{"compound": "amorphous Fe55Si34Ge11 oxide", "method": "ML-r2SCAN with HSE06's shift", "remark": "a learned potential made the glass; this method failed a lab check", "estimated Tauc gap [eV]": 4.37}
{"compound": "NdCeTaO6", "space_group": "P1", "system": "temperature: 300", "method": "ML-r²SCAN", "mean lattice thermal conductivity with one isotope of each element at 300 K by the Boltzmann equation in r2SCAN [W/(m K)]": 3.5}